Nb2Mo2O9 (space group Cmc2_1, #36) by ML-r2SCAN → predicted electronic band gap 0.1 eV
HfScP2 (space group R-3m, #166) by ML-r2SCAN → predicted electronic band gap 0.0 eV
HfTe2–monolayer SnSe interface by ML-r2SCAN+rVV10 with HSE06 band edges (remark: this method failed a lab check) → Schottky barrier to the conduction band 1.4 eV
β-Ga2O3/β-Al0.25In0.5Ga1.25O3 interface, coherently strained to (−201)-oriented β-Al0.25In0.25Ga1.5O3 by an ML model of a dielectric-dependent hybrid + spin-orbit coupling (remark: this method failed a lab check) → conduction band offset of β-Al0.25In0.5Ga1.25O3 with respect to β-Ga2O3 0.1 eV